Estimates, from a fitted model

# ML-estimated shear modulus μ [GPa]; ML-estimated formation enthalpy [eV per atom]
H6AlGaC4 = 7.3 -0.07
MgSb2RhF15 = 18 -2.42
Fe0.9I0.1 = 50 -0.01
Si0.05Ge0.95Au = 24 -0.01
NbSr2GaS6 = 26 -1.59
sodium hexafluorogallate = 26 -3.06
Ba2SnSe2Te2 = 14 -1.41
orthorhombic K2ZnSi (Pna2_1) = 10 -0.14
Ti5.064Si2.2176P0.2464Al0.472 = 90 -0.73
CoScC = 78 -0.49
AlBRe = 170 -0.43
platinum(IV) bromide = 8 -0.36
TiCd4 = 29 -0.06
Ni4Sb5.3Sn6.7 = 41 -0.23
hexagonal Zr3Si0.72Ge0.28C2 (P6_3/mmc) = 120 -1.00
Co2BTe = 41 -0.16
CaMg(TiO3)2 = 100 -3.36
InAg(MoO4)2 = 28 -1.74
Sr1.9Ba0.1CaB2O6 = 43 -3.19
Mn3Al2(GeO4)3 = 80 -2.44
hexagonal PrCrP3 (P6_3/mmc) = 60 -0.90
molybdenum monocarbide = 240 -0.19
CeNdTeO6 = 51 -2.81
rhombohedral BaMnF6 (R-3m) = 23 -3.25
Cd0.92Zn0.08O = 47 -1.36
V5Mn = 58 -0.09
HoV2BiO8 = 43 -2.55
Sr0.94Ca0.06CuSb = 35 -0.74
hafnium tetrabromide = 6.7 -1.58
TiMnRu (Im-3m) = 80 -0.42
NbO0.241C0.723 = 160 -1.04
YbMn12 = 68 -0.06